Estimates, from a fitted model

For each compound: ML-estimated band gap [electron-volts]; ML-estimated linear expansion coefficient [ppm/K]
Ge0.1Ba0.9S | 3.1 14
CuGa0.92In0.08Se2 | 1.6 9
Be0.95Zn0.05O | 9.0 7.1
Ba0.999C0.001ClI | 5.9 30
BaZr0.7Si0.3S3 | 2.0 14
Ba1.9MnCu0.1Ag1.86Se2O2 | 1.3 16
Bi2Cu3RuO8 | 0.9 11
RbCu3Te2 | 1.1 29
K2HgBr4 | 3.3 37
CaCoSe2O6 | 3.7 17
Ag2Cs2Se4Ti | 2.0 22
SrHfTe1.8Se1.2 | 0.9 14
La0.7Sm0.3ZnPO | 1.6 11
Ga2SnS4 | 2.5 12
Lu0.96Pr0.04PO4 | 8.6 6.2
Ni2BaGe2O7 | 3.5 12
Cd3GeO4 | 2.3 12
AgVSO5 | 2.2 13
Ge0.1Pb0.9Se0.96S0.04 | 0.26 19
EuTa0.96P0.04O4 | 4.2 6.1
Cd1.88Mn0.12SiSe4 | 2.3 9
Na14Mg9Sn2S20 | 3.3 20
CoCr1.8Au0.2O4 | 2.4 7.7
RbNa5O4 | 2.9 27